Rough figures, taken from calculations and perturbed at random.

Method: approximate HSE06+SOC; property: change in electron Schottky barrier height; structure: Si0.5Ge0.5 contacted by amorphous Ti0.50(Si,Ge)0.50 with antimony substituted for germanium at site 5 of the film (adjacent to 2 Ti, 2 Ge and 2 Si, wide sample 9); value: -0.1 eV.
With the approximate HSE06+SOC functional, the change in electron Schottky barrier height for Sb for Si in the film (site 3, with 3 Ti, 1 Ge and 2 Si as neighbours) at a contact of amorphous Ti0.50(Si,Ge)0.50 on Si0.5Ge0.5, sample 17 works out to 0.17 eV.
If approximate r²SCAN (Ansatz, on VASP's structure, spin orbit: False) is used for the Sn-doped a-Ti0.50(Si,Ge)0.50/Si0.5Ge0.5 contact (sample 9, dopant on Ge site 4 in plane 1, next to 3 Ti, 2 Ge and 1 Si), the resulting change in electron Schottky barrier height is 0.1 eV.
The change in electron Schottky barrier height obtained with approximate r²SCAN (VASP, relaxed, spin orbit: False) for In for Si in plane 2 (site 3, with 4 Si as neighbours) at a contact of amorphous Ti0.50Si0.50 on Si, sample 21 is 0.31 eV.
Property: change in electron Schottky barrier height; system: the phosphorus impurity replacing the silicon atom at site 1 (surrounded by 4 Si) in atomic layer 3 of sample 23 of an amorphous Ti0.50(Si,Ge)0.50 contact to Si0.5Ge0.5; approximate r²SCAN (Ansatz, on VASP's structure) value: about -0.54 eV.
Modelling P for Si in plane 5 (site 1, with 4 Si as neighbours) at a contact of amorphous Hf0.50Si0.50 on Si, sample 2 with approximate r²SCAN (VASP, unrelaxed, k points: 4, spin orbit: False), one finds that the change in electron Schottky barrier height is about -0.6 eV.
Result for S for Ge in the film (site 6, with 7 Ti and 2 Si as neighbours) at a contact of amorphous Ti0.62(Si,Ge)0.38 on Si0.5Ge0.5, sample 4, approximate r²SCAN (VASP, unrelaxed, k points: 2) level, change in electron Schottky barrier height: about -0.1 eV.
Here the change in electron Schottky barrier height for the arsenic impurity occupying silicon site 1 in plane 4, surrounded by 4 Si, at an amorphous Ti0.50Si0.50 contact on silicon (sample 11) is given by approximate r²SCAN (VASP, relaxed, k points: 6) as about -0.40 eV.
If you need the change in electron Schottky barrier height for a substitutional arsenic dopant at the amorphous-Ti0.50Si0.50-on-Si contact (wide sample 1, atomic layer 2, Si site 7, neighbouring atoms: 2 Ti and 4 Si), approximate HSE06+SOC gives about -0.1 eV.
In this work, the change in electron Schottky barrier height for substitutional B on Si site 8 (7 Ti and 1 Si neighbors) in the film of the amorphous Ti0.50Si0.50/Si contact (sample 1) at the approximate r²SCAN (VASP, relaxed, k points: 4) level is about 0.04 eV.
[approximate HSE06+SOC] The change in electron Schottky barrier height for B substituting for Ge in plane 5 (site 3, 1 Ge and 3 Si neighbors) at the a-Ti0.50(Si,Ge)0.50/Si0.5Ge0.5 interface, sample 4 is 0.81 eV.
The table lists the approximate HSE06 (VASP, unrelaxed) change in electron Schottky barrier height for the boron impurity occupying silicon site 2 in plane 4, surrounded by 4 Si, at an amorphous Ti0.50Si0.50 contact on silicon (sample 22) as 1.04 eV.
Our approximate r²SCAN (VASP, relaxed, spin orbit: False) estimate of the change in electron Schottky barrier height for Si0.5Ge0.5 contacted by amorphous Ti0.50(Si,Ge)0.50 with antimony substituted for germanium at site 4 of the film (adjacent to 1 Ti, 3 Ge and 1 Si, wide sample 8) is 0.0 eV.
We report the approximate r²SCAN (VASP, relaxed, force limit: 0.01, spin orbit: False) change in electron Schottky barrier height for Sb for Si in plane 2 (site 2, with 4 Si as neighbours) at a contact of amorphous Ti0.50Si0.50 on Si, sample 10 as -0.21 eV.
What does approximate r²SCAN (VASP, relaxed) give for the change in electron Schottky barrier height of substitutional Ga on Si site 5 (6 Ti and 3 Si neighbors) in the film of the amorphous Ti0.50Si0.50/Si contact (sample 2)? -0.03 eV.
Q: What is the approximate r²SCAN (VASP, relaxed) change in electron Schottky barrier height for the phosphorus impurity occupying silicon site 2 in plane 4, surrounded by 4 Si, at an amorphous Co0.50Si0.50 contact on silicon (sample 1)? A: about -0.6 eV.
Checked the approximate r²SCAN (Ansatz, unrelaxed, k points: 4, spin orbit: False) change in electron Schottky barrier height for substitutional Sn on Si site 1 (6 Ti and 2 Si neighbors) in the film of the amorphous Ti0.50Si0.50/Si contact (sample 11) and got about 0.06 eV.
